Estimates, from a fitted model

Columns: ML-estimated formation enthalpy [eV/at.]; ML-estimated room-temperature thermal conductivity [W/(m K)]; ML-estimated melting point [K]
Ta0.8Nb0.2C0.87 = -0.75, 28.8, 3549
rubidium ruthenium hydride Rb2RuH6 = -0.23, 1.72, 680
potassium sodium scandium fluoride KNa2ScF6 = -3.55, 2.00, 1108
Fe(PS2)2 = -0.36, 3.46, 868
cadmium magnesium oxide Cd0.9Mg0.1O = -1.47, 4.93, 1581
SbBrO = -1.13, 1.48, 663
LiTaSe3 = -1.00, 1.12, 1226
CMnO6S = -1.65, 2.61, 864
Ti2GeO6 (Pnma) = -2.81, 5.1, 1686
lanthanum molybdenum nitride La2MoN4 = -1.24, 4.61, 1967
Ba0.1Sr1.712H2.618Br = -1.18, 1.87, 1124
niobium phosphide Nb5P2 = -0.78, 8.8, 2275
strontium phosphide Sr4P3 = -1.25, 1.60, 1777
CsEuCo3Br9Cl3 = -1.21, 0.74, 621
magnesium chloride MgCl = -1.62, 28.3, 910
neodymium cesium fluoride NdCsF4 = -3.94, 1.67, 1209
Ga-W compound Ga4W = -0.10, 7.9, 1146
cesium zinc fluoride CsZnF3 = -2.86, 2.01, 991
SrGeH6 (R-3m) = -0.08, 2.48, 668
chromium lead oxide Cr4Pb4O13 = -1.71, 1.61, 1212
zinc indium fluoride Zn3In2F12 = -2.67, 3.53, 1162
Hg3Br2O8 = -0.28, 0.89, 671
platinum selenide PtSe = -0.32, 11.3, 1503
Ca-Ru compound Ca5Ru2 = -0.06, 10.7, 1038